Estimates, from a fitted model

# ML-estimated band gap [electronvolts]; ML-estimated T_m [K]; ML-estimated highest zone-center phonon frequency [cm⁻¹]; ML-estimated Debye temperature Θ_D [K]
barium lutetium tantalate (Ba2LuTaO6) = 4.54 2913 822 422
Pb0.8Sn0.2Se0.9Te0.1 = 0.10 1199 65.5 182
Ag2Hg3Se4 (C2/c) = 1.14 883 218 132
CuAl0.6Ga0.4S2 = 2.94 1493 447 365
Pb0.86Sn0.14Te = 0.17 1140 40.2 175
Lu0.67Pr0.33VO4 (I41/amd) = 3.51 1990 908 394
In0.24Ga1.76HgSe4 (#82) = 1.88 1150 266 202
germanium diphosphide (GeP2) = 1.47 990 427 346
Ge0.27Sn0.73Te (#160) = 0.39 843 118 175
K3Fe0.79Sb1.21Br9 = 1.81 722 226 139
Cu2CdPb0.57Ge0.43Se4 = 1.06 974 252 209
copper antimony ditelluride (CuSbTe2) (#156) = 0.49 795 172 180
Ta4Ag2Se4O19 = 3.67 1216 992 316
Li3O13Sb4Ta = 4.22 1518 845 496
CaNb3O6 = 0.42 2078 751 537
barium nitride (Ba3N2) = 0.82 1203 439 164
Ag4Hg2S8Si3Te2 = 1.88 980 572 186
Lu0.8Tm0.2TaO4 = 4.96 2144 836 383
Ag8GeO6 = 1.47 1064 653 196
Li3NaO2 = 6.03 1345 515 759
CdGdKS3 = 3.35 1434 305 226
BaCaTe2O6 (P42mc) = 3.63 1286 768 268
Ni0.99Mn0.01O (#166) = 3.73 2186 430 596
Cd3CeCsK2Te6 = 1.73 1086 186 135